At the ML-r2SCAN+rVV10 level, the neutral v_Ir defect in orthorhombic CuPdIrS4 (space group Imma) (Ir-rich conditions) shows a defect formation energy of 3.39 eV.
At the ML-r2SCAN+U level, BaSrPuCo2F12 (space group P-1) shows an elastic shear modulus of 23.3 GPa.
According to ML-r2SCAN, quasi-harmonic to first order, trigonal KSiO3 (space group P-31m) has an αV/3 at room temperature (r2SCAN) of 11.9 10⁻⁶/K.
At the ML-r2SCAN level, the (001) surface of Mg2CrB3 (space group I4/mmm) shows a workfunction of 3.59 eV.
At the ML-r2SCAN+rVV10 with HSE06 band edges level, BaMoO4(001) [I4_1/a]/YF3(010) [Pnma] shows a valence band lineup (film measured from the substrate) of 2.16 eV.
At the ML-r2SCAN level, tetragonal Mg4CaAu2O8 (space group I4/mmm) shows a mh* of 1.57 m_0.
According to ML-r2SCAN+rVV10, trigonal K3RbZn2Cl8 (space group P-3m1) has an average electron effective mass of 0.48 m_0.
According to ML-r2SCAN+rVV10 with HSE06 band edges, Sb2Te3(0001) [R-3m]/LaOS(110) [Cmce] has a valence band lineup (film measured from the substrate) of -0.20 eV.
According to ML-r2SCAN, an amorphous SiO2/HfO2 stack with an oxide layer whose cations are 50% vanadium and 50% tungsten (remark: a learned potential made the glass; this method failed a lab check; the HfO2 is largely crystalline) has a threshold voltage shift of -0.216 V.
According to ML-r2SCAN+rVV10 with HSE06 band edges, P42/mnm ZnF2(100) on P4/nmm SnO(001) has a valence band lineup (film measured from the substrate) of -4.98 eV.
According to ML-r2SCAN, orthorhombic Ca2ZnGaRu (space group Pmc2_1) has a bulk modulus of 57 GPa.
According to ML-r2SCAN+rVV10, Fm-3m LiI(100) on Ccce AuSn4(001) (remark: this method failed a lab check) has a work of interfacial separation of 0.36 J/m².